| Compound | Method | Remark | Work per unit area to separate the interface into two free surfaces [J/m^2] |
|---|---|---|---|
| film of tetragonal Nb5Te4(100) on cubic Y2O3(110) | ML-r2SCAN+rVV10 | this method failed a lab check | 0.46 |
| film of monoclinic Ta2O5(100) on rhombohedral CdCl2(0001) | ML-r2SCAN+rVV10 | this method failed a lab check | 0.26 |
| film of cubic TbHg(100) on cubic SnF3(100) | ML-r2SCAN+rVV10 | this method failed a lab check | 4.40 |
| film of TiSi2(010) (Cmcm) on monoclinic BaBiO3(111) | ML-r2SCAN+rVV10 | this method failed a lab check | 3.29 |
| film of hexagonal Ta5N6(0001) on orthorhombic Ca2Sn(001) | ML-r2SCAN+rVV10 | this method failed a lab check | 2.08 |
| film of orthorhombic ZrGe2(010) on cubic LaZn(100) | ML-r2SCAN+rVV10 | this method failed a lab check | 3.22 |
| film of tetragonal Ti2N(110) on palmierite-type Ba3P2O8(0001) | ML-r2SCAN+rVV10 | this method failed a lab check | 1.14 |
| Pnnm Bi2O2S(021) on I-43m Pd16S7(110) | ML-r2SCAN+rVV10 | this method failed a lab check | 1.38 |